Surrogate-model predictions

We ran surrogate r2SCAN+rVV10 on SmSI(0001) on top of Ge(100) and found that its interface separation energy is 0.2 J/m2.
We ran surrogate r2SCAN+rVV10 on YB$_{2}$(10$\bar{1}$1) on top of Zr$_{9}$S$_{2}$(001) and found that its interface separation energy is 2.9 J/m2.
We ran surrogate r2SCAN+rVV10 on Ir(111) on top of BaGeF$_{6}$(11$\bar{2}$0) (remark: this method failed a lab check: work of separation) and found that its interface separation energy is 0.5 J/m2.
When Sb$_{2}$Te(0001) on top of As$_{2}$S$_{3}$(010) is calculated with surrogate r2SCAN+rVV10 (remark: this method failed a lab check: work of separation), the interface separation energy is 0.3 J/m2.
We ran surrogate r2SCAN+rVV10 on CdSnAs$_{2}$(110) on top of Si$_{2}$CN$_{4}$(100) and found that its interface separation energy is 0.8 J/m2.
We ran surrogate r2SCAN+rVV10 on Cu(111) on top of CdGeAs$_{2}$(110) (remark: this method failed a lab check: work of separation) and found that its interface separation energy is 1.8 J/m2.
We ran surrogate r2SCAN+rVV10 on TiGa$_{3}$(001) on top of Cu$_{2}$HgGeS$_{4}$(001) (remark: this method failed a lab check: work of separation) and found that its interface separation energy is 1.9 J/m2.
When Fe$_{4}$N(110) on top of NiSi$_{2}$(111) is calculated with surrogate r2SCAN+rVV10, the interface separation energy is 3.4 J/m2.
We ran surrogate r2SCAN+rVV10 on Na(110) on top of YB$_{4}$(001) and found that its interface separation energy is 2.3 J/m2.
When TaSi$_{2}$(10$\bar{1}$0) on top of NdOCl(001) is calculated with surrogate r2SCAN+rVV10 (remark: this method failed a lab check: work of separation), the interface separation energy is 0.7 J/m2.
When P4/mbm V3B2(110) on P2/c ScNbO4(110) is calculated with surrogate r2SCAN+rVV10 (remark: this method failed a lab check: work of separation), the interface separation energy is 2.7 J/m2.
When NbGa$_{3}$(001) on top of Sr$_{2}$Si(001) is calculated with surrogate r2SCAN+rVV10 (remark: this method failed a lab check: work of separation), the interface separation energy is 1.5 J/m2.